# Learned estimates of DFT results for known or invented materials (not calculations)

We ran ML-DD-RSH-CAM on N_Al in AlGa7N8 (Cm) (remark: further charges may be stable) and found that its transition level above valence band (+1/0) is 2.41 eV.
When La_Sr in Sr3GaN3 (P6_3/m) is calculated with ML-HSE06 hybrid DFT (remark: further charges may be stable), the transition level above valence band (+1/0) is 1.40 eV.
We ran ML-HSE06 hybrid DFT on Cl_O in Y2(CO3)3 (I2_13) (remark: further charges may be stable) and found that its transition level above valence band (+1/0) is 4.42 eV.
When O_i in Li5AlO4 (Pbca) is calculated with ML-r2SCAN with HSE06 band edges (remark: further charges may be stable), the transition level above valence band (+1/0) is 0.79 eV.
We ran ML-HSE06 hybrid DFT on S_O in Mg6ZrO8 (Fm-3m) (remark: further charges may be stable) and found that its transition level above valence band (+1/0) is 1.15 eV.
When Cl_Se in Ba2SiSe4 (P2_1/m) is calculated with ML-r2SCAN+rVV10 with HSE06 band edges (remark: further charges may be stable), the transition level above valence band (+1/0) is 2.02 eV.
We ran ML-r2SCAN+rVV10 with HSE06 band edges on samarium on the silver site in Ag2BeSe4Sn (I-4, no. 82) (remark: further charges may be stable; 4f levels left out) and found that its transition level above valence band (+1/0) is 1.15 eV.
We ran ML-DD-RSH-CAM on V_O in TlNdO2 (R-3m) (remark: further charges may be stable; 4f levels left out) and found that its transition level above valence band (+1/0) is 2.25 eV.